# Properties predicted by machine learning for possibly hypothetical materials (not calculations)

| Compound | Space group | Case | Theory | Energy to exchange two nearby atoms [eV] |
|---|---|---|---|---|
| Sn₃Rh₅ | Cmmm, orthorhombic | Sn_Rh + Rh_Sn antisite pair, charge: 0 | ML-r2SCAN meta-GGA | 2.03 |
| HgCaTe₂ | P4̄2₁m, tetragonal | Ca_Hg + Hg_Ca antisite pair, charge: 0 | ML-r2SCAN+rVV10 | 0.62 |